| crystal | space group | system | method | remark | result |
|---|---|---|---|---|---|
| YB₂ on top of diamond(110) | - | - | ML-r2SCAN with HSE06 band edges | this method failed a lab check | Schottky barrier Φn 4.18 eV |
| amorphous Si52Zr25Y23 oxynitride with 34% N | - | - | ML-r2SCAN+rVV10 | a learned potential made the glass | density ρ 4.10 g/cm^3 |
| InHfNbO₆ | P3̄1c, no. 163 | temperature: 300 | ML-r2SCAN | - | direction-averaged phonon thermal conductivity of the isotopically pure crystal at room temperature from the Boltzmann transport equation with r2SCAN 6.4 W/(m·K) |
| a-Y₀.₅₁Si₀.₃₂Al₀.₁₇O₁.₆₆ | - | - | ML-r2SCAN | a learned potential made the glass | predicted bandgap energy with band tails included 4.52 eV |
| amorphous aluminum hafnium oxynitride (Hf/(Al+Hf) = 0.44, N/(N+O) = 0.21) | - | - | ML-r2SCAN | a learned potential made the glass | ε(0) 14.5 |
| Mn₂Pd₄InSn₃ | P4̄m2, no. 115 | - | ML-r2SCAN | - | plasma energy ħω_p 4.95 eV |
| CdZn2Se3 | Cmc21 | - | ML-HSEsol | - | high-frequency dielectric constant 6.00 |
| Ta₂Ni on top of GaN(101̄0) | - | - | ML-r2SCAN with HSE06 band edges | this method failed a lab check | Schottky barrier Φn 0.69 eV |
| Au₂Ru₅Ge₃ | Cmc2₁, no. 36 | - | ML-r2SCAN | - | plasma energy ħω_p 2.48 eV |
| ordered Mg₀.₂Cd₀.₈S | I4̄, no. 82 | - | ML-r2SCAN | - | high-frequency dielectric constant ε∞ (r2SCAN) 5.06 |
| Be₃ZnO₄ | R3̄m, no. 166 | - | ML-r2SCAN+rVV10 | - | predicted VBM–CBM gap 4.41 eV |
| trigonal MgCl₂(0001)/orthorhombic Ca₂Ge(001) heterostructure | - | - | ML-r2SCAN+rVV10 with HSE06 band edges | - | valence band offset of the film with respect to the substrate -6.36 eV |
| Ce₃AsS₃ | P2₁3, no. 198 | (210) surface plane | ML-r2SCAN+rVV10 | - | ionization potential (IP) 3.52 eV |
| Ac₈Pd₉Se₁₂ | Fmmm, no. 69 | temperature: 300 | ML-r2SCAN+rVV10 | - | direction-averaged phonon thermal conductivity of the isotopically pure crystal at room temperature from the Boltzmann transport equation with r2SCAN 0.69 W/(m·K) |
| Zn₂CN | R3̄m, no. 166 | - | ML-r2SCAN, quasi-harmonic to first order | - | average linear CTE at room temperature (r2SCAN) 14.2 10⁻⁶/K |
| Mg₆NbSb₂N₉ | C2/m, no. 12 | - | ML-HSE06 | - | predicted VBM–CBM gap 2.81 eV |